Predictions of a model fitted to DFT for materials that may not exist.

O4AlZn5 in C2/m
functional: ML-r²SCAN
interband imaginary permittivity ε″ at 0.75 eV: 4.09

Zr2Si2AsSe in P4mm
functional: ML-r²SCAN
interband imaginary permittivity ε″ at 0.75 eV: 17.7

ScMgCo in Cmcm
functional: ML-r²SCAN
interband imaginary permittivity ε″ at 0.75 eV: 41.5

Sc8Hf3O in R-3m
functional: ML-r²SCAN
interband imaginary permittivity ε″ at 0.75 eV: 38.3

TiTaIrAu in P4mm
functional: ML-r²SCAN
interband imaginary permittivity ε″ at 0.75 eV: 39.8

YPd14Sb in I4/m
functional: ML-r²SCAN
interband imaginary permittivity ε″ at 0.75 eV: 67

Sr2LaAu6 in P6/mmm
functional: ML-r²SCAN
interband imaginary permittivity ε″ at 0.75 eV: 22.4

Sb15TeSe2 in P4/mmm
functional: ML-r²SCAN
interband imaginary permittivity ε″ at 0.75 eV: 84

Ag4Au2Sb3 in C2/m
functional: ML-r²SCAN
interband imaginary permittivity ε″ at 0.75 eV: 53

Sr3Y15Co4O in I4/mmm
functional: ML-r²SCAN
interband imaginary permittivity ε″ at 0.75 eV: 35.8

Mo2Rh5Pt5 in C2/m
functional: ML-r²SCAN
interband imaginary permittivity ε″ at 0.75 eV: 116

CaIr2Rh3 in Cmcm
functional: ML-r²SCAN
interband imaginary permittivity ε″ at 0.75 eV: 79